Estimated by a model fitted to DFT

YInO₃(10-10)/CsPbCl₃(100) by ML-r2SCAN+rVV10 => work of separation (WoS) 0.89 J/m2
Cmcm TiSi2(001) on I4/mmm Ba2PbO4(110) by ML-r2SCAN+rVV10 (remark: this method failed a lab check: work of separation) => work of separation (WoS) 2.29 J/m2
AlGaAs₂(100) [zincblende (110)]/PbS(100) by ML-r2SCAN+rVV10 => work of separation (WoS) 0.52 J/m2
Pb(111)/Ti₃InN(100) by ML-r2SCAN+rVV10 => work of separation (WoS) 1.91 J/m2
P63/mmc Hf(0001) on P-3m1 Ba5Nb4O15(0001) by ML-r2SCAN+rVV10 (remark: this method failed a lab check: work of separation) => work of separation (WoS) 1.75 J/m2
ferroelectric orthorhombic HfO₂(100)/CaZnF₄(001) by ML-r2SCAN+rVV10 => work of separation (WoS) 2.28 J/m2
FeAl₆(111)/Ti₅Te₄(100) by ML-r2SCAN+rVV10 => work of separation (WoS) 0.63 J/m2
Pd(111)/W₂C(101) (ζ-Fe2N type) stack by ML-r2SCAN+rVV10 (remark: this method has passed no lab check, and failed one on pairs that react) => interfacial cleavage energy 4.27 J/m2
ZrSi₂(010)/Cu₃Au(100) by ML-r2SCAN+rVV10 => work of separation (WoS) 4.27 J/m2
Hf(10-11)/RhSi(111) by ML-r2SCAN+rVV10 => work of separation (WoS) 4.9 J/m2
NdMg₂(111)/Pd(111) by ML-r2SCAN+rVV10 => work of separation (WoS) 3.91 J/m2
Fm-3m VN(100) on I4/mcm SrS2(112) by ML-r2SCAN+rVV10 (remark: this method failed a lab check: work of separation) => work of separation (WoS) 1.01 J/m2
TlBiTe₂(01-12)/Ca₄As₂O(101) by ML-r2SCAN+rVV10 => work of separation (WoS) 0.87 J/m2
FeSe₂(010)/LaLuO₃(001) by ML-r2SCAN+rVV10 => work of separation (WoS) 0.79 J/m2
β-Co(111)/MgCu₂(111) by ML-r2SCAN+rVV10 => work of separation (WoS) 3.61 J/m2
Pbcn W2C(111) on Pm-3n Mo3Ge(100) by ML-r2SCAN+rVV10 => work of separation (WoS) 4.81 J/m2